Machine-learning estimates for materials that may not exist (not calculations).

orthorhombic CaAg2GeSe4 [Pmn2_1, No. 31]; ML-r²SCAN and r²SCAN+rVV10; electronic permittivity 6.5
BaSeO3 [P21/c]; ML-r²SCAN; electronic permittivity by r2SCAN 3.2
rhombohedral MgNiW2O8 (magnesium nickel tungsten oxide) [R3, No. 146]; ML-HSE06, on the structure from r²SCAN+U; electronic permittivity in HSE06 4.1
monoclinic Ni(SH4)2 [C2/m, No. 12]; ML-r²SCAN+U+rVV10 and PBEsol+U; electronic permittivity 4.3
Lu4MgMn3O12 [P-1]; ML-r²SCAN+U and HSE06; electronic permittivity 5.1
Cd6In4Sn2S3O13 [R3]; ML-r²SCAN; electronic permittivity 5.0
orthorhombic Ca2ZnGa3BiO9 [Fdd2, No. 43]; ML-HSE06; electronic permittivity 3.6
BaCuSF [Cmme]; ML-r²SCAN; electronic permittivity 5.0
triclinic SrWGeN4 [P1, No. 1]; ML-r²SCAN; electronic permittivity by r2SCAN 5.2
Sn4SiSe6 [Cc]; ML-r²SCAN; electronic permittivity by r2SCAN 10
Ca2SnC6O6N6 [R-3]; ML-r²SCANh; electronic permittivity 3.1
monoclinic Na2Cd(SO4)2 (sodium cadmium sulfate) [C2/c, No. 15]; ML-r²SCAN; electronic permittivity 2.5
monoclinic NiGaF5 (nickel gallium fluoride) [C2/c, No. 15]; ML-r²SCAN+U and HSE06; electronic permittivity 2.2
rhombohedral ordered K1.5Rb1.5Sb0.5P0.5 [R3m, No. 160]; ML-HSE06; electronic permittivity 5.5
CoSeF [P2/m]; ML-HSE06; electronic permittivity 6.5
monoclinic Mn2V2Ni2Bi4O15 [C2/c, No. 15]; ML-HSE06; electronic permittivity 5.1